A fitted model's guesses for materials that may not exist:

Calculations on SO₃ (space group Ama2) with ML-r²SCAN+rVV10 yield an energy of formation of -1.14 eV per atom.